Estimates from a network trained on simulations for materials that may not exist (not first-principles results):

ML-HSE06 run on monoclinic Sr₂Si₂As₃P (C2), silicon-on-strontium antisite defect (remark: further charges may be stable) finished: transition level ε(+/0) measured down from the CBM = 0.97 eV
ML-HSE06 run on trigonal GaAlN₂ (P3m1), silicon substitutional on aluminum (remark: further charges may be stable) finished: transition level ε(+/0) measured down from the CBM = 0.01 eV
ML-DD-RSH-CAM run on ZrNBr (R-3m), W on Zr's site (remark: further charges may be stable) finished: transition level ε(+/0) measured down from the CBM = 0.60 eV
ML-r2SCAN+rVV10 with HSE06 band edges run on SrBe3Co3Sb5Se4S6 (Pca21), V on Co's site (remark: further charges may be stable) finished: transition level ε(+/0) measured down from the CBM = 0.74 eV